Estimates for ideal, clean interfaces

| Formula | Theory | Remark | Work of separation W_sep [J/m²] |
|---|---|---|---|
| Mo3Ge(100) on a TaS3(10-2) substrate | estimated r2SCAN+rVV10 | - | 2.25 |
| V(110) on a ThS2(100) substrate | estimated r2SCAN+rVV10 | this method failed a lab check: work of separation | 2.43 |
| Cu(111) on a VB(010) substrate | estimated r2SCAN+rVV10 | - | 3.77 |
| HfMo2(100) on a K(110) substrate | estimated r2SCAN+rVV10 | - | 1.19 |
| HfSiS(001) on a Zr3AlN(010) substrate | estimated r2SCAN+rVV10 | - | 2.38 |
| Al(001) on HfSi2(101) (C49 type) | estimated r2SCAN+rVV10 | this method has passed no lab check, and failed one on pairs that react | 2.07 |
| P42/mnm V8N(100) on Fm-3m Cs2ZrCl6(110) | estimated r2SCAN+rVV10 | this method failed a lab check: work of separation | 0.85 |
| Mo(110) on a Nb3Sn(110) substrate | estimated r2SCAN+rVV10 | - | 5.08 |
| Cmc21 ZrGeTe4(010) on I-42d CdSnP2(100) | estimated r2SCAN+rVV10 | - | 0.43 |
| Cu3Ge(001) on a WC(10-11) substrate | estimated r2SCAN+rVV10 | - | 3.39 |
| VTc(110) on an Ag5SbS4(110) substrate | estimated r2SCAN+rVV10 | this method failed a lab check: work of separation | 2.64 |
| Sr(10-10) on a Li(100) substrate | estimated r2SCAN+rVV10 | - | 0.72 |
| Pm-3m FeNi3(111) on P6/mmm ZrB2(0001) | estimated r2SCAN+rVV10 | - | 5.04 |
| Zr3AlN(010) on a Mo3Si(111) substrate | estimated r2SCAN+rVV10 | - | 4.34 |
| In(001) on a TaP(101) substrate | estimated r2SCAN+rVV10 | - | 1.94 |
| Nb(110) on Ta-terminated TaN(10−11) (tungsten carbide structure) | estimated r2SCAN+rVV10 | this method has passed no lab check, and failed one on pairs that react | 4.58 |
| FeB(001) on a SiGe(110) substrate | estimated r2SCAN+rVV10 | this method failed a lab check: work of separation | 2.5 |
| As2Se3(010) on a Ba2ZnN2(001) substrate | estimated r2SCAN+rVV10 | - | 0.78 |
| C2/c NdNbO4(22-1) on Fm-3m Mg2Si(111) | estimated r2SCAN+rVV10 | - | 0.99 |
| YH2(110) on a CrSi2(10-10) substrate | estimated r2SCAN+rVV10 | this method failed a lab check: work of separation | 2.48 |
| Im-3m Mo(110) on I-42d ZnSnAs2(110) | estimated r2SCAN+rVV10 | this method failed a lab check: work of separation | 2.7 |
| Cmcm TiSi2(021) on Fdd2 Sr3As4(010) | estimated r2SCAN+rVV10 | this method failed a lab check: work of separation | 1.13 |
| CuS(0001) on a Si(110) substrate | estimated r2SCAN+rVV10 | this method failed a lab check: work of separation | 1.56 |
| NiSi(001) on a Pd4Se(100) substrate | estimated r2SCAN+rVV10 | - | 4.17 |
| BaPdS2(110) on a CdSiAs2(110) substrate | estimated r2SCAN+rVV10 | - | 0.56 |
| Ag(001) on ZrC(110) (rock salt type) | estimated r2SCAN+rVV10 | this method has passed no lab check, and failed one on pairs that react | 2.26 |
| I4/mcm Mo2B(001) on Fm-3m LaMg3(100) | estimated r2SCAN+rVV10 | - | 3.18 |
| ZrTe2(0001) on an AlAs(110) substrate | estimated r2SCAN+rVV10 | this method failed a lab check: work of separation | 0.2 |
| P42/nmc ZrO2(100) on Pnma BaI2(100) | estimated r2SCAN+rVV10 | - | 0.42 |
| cubic CdSe(100) on a Rh2S3(100) substrate | estimated r2SCAN+rVV10 | - | 1.01 |
| P63/mmc WSe2(0001) on Pnma SrZnO2(100) | estimated r2SCAN+rVV10 | - | 0.34 |
| P63/mmc VP(10-10) on Pm-3m HfIr3(100) | estimated r2SCAN+rVV10 | - | 4.61 |